| Formula | Symmetry | System | Functional | Remark | Result |
|---|---|---|---|---|---|
| Cs2Zr(AsO4)2 | P-3 | (2-10) surface | ML-r2SCAN | - | surface energy γ 0.41 J/m2 |
| SrSc₂InNiGe₇ | Immm | - | ML-r2SCAN | - | plasma frequency 3.58 eV |
| interface of In₀.₃₇₅Al₀.₀₆₂₅Ga₀.₅₆₂₅P with SiGe (Ge fraction 0.5), (110) orientation, at the in-plane lattice constant of GaAs | - | - | ML-HSE06 + SOC | this method failed a lab check | ΔEv (In₀.₃₇₅Al₀.₀₆₂₅Ga₀.₅₆₂₅P relative to Si₀.₅Ge₀.₅) -0.67 eV |
| PtInS (210) | Pmn2₁ | - | ML-r2SCAN+D4 | - | E_vac − EF 4.80 eV |